Output of a DFT surrogate for real and hypothetical materials (not first-principles results).

Q: What does ML-r²SCAN give for Hf(ThN2)2 [Pbcn]?
A: The phonon free energy at 1000 K is -275 meV atom⁻¹.

Q: What does ML-r²SCAN give for Hf4Zr4BiSb3As4 [Cmmm]?
A: The cohesive energy (E_coh) is 5.3 eV per atom.

Q: What does ML-r2SCAN+rVV10 give for C9H9N3O5 [P2_1]?
A: The m_dh* is 9 m_0.

Q: What does ML-r²SCAN give for Mg5Pd2Si5 [C2/m]?
A: The minimum plasma frequency is 3.6 eV.

Task: estimate the ML-r²SCAN result for VCo8IrRh6 [I4/mmm].
Answer: C_abs/V of a small sphere in water (700–1350 nm) 2.8 μm²/μm³

Q: What does ML-r2SCAN shifted to the HSE06 gap give for AcBi2H3O3 [P2_1]?
A: The birefringence (λ = 589 nm) is 0.16.

Task: estimate the ML-r2SCAN+U result for RbMnF4·H2O [C2/c].
Answer: estimated change in the smallest direct energy gap per unit volumetric strain 0.9 eV

Q: What does ML-r²SCAN give for PbScIO6 [P-31c]?
A: The electron eff. mass (ab plane) is 0.7 m_0.

Q: What does ML-r²SCAN give for Ag6Cu5Sn [Immm]?
A: The cohesive energy (E_coh) is 3.2 eV per atom.

Q: What does ML-r2SCAN+rVV10 give for Nd6Sc6B3Te20 [P-62m]?
A: The figure of merit ρλ along the optimal transport axis is 54 ×10⁻¹⁶ Ω m².

Task: estimate the ML-r²SCAN result for a (11-20)-oriented surface of Ti2P [P-62m].
Answer: half the trace of the surface stress tensor (tensile positive) 1.5 N/m

Task: estimate the ML-r²SCAN result for Sc13Al2 [P-1].
Answer: solar absorptance at zero transmittance 43 %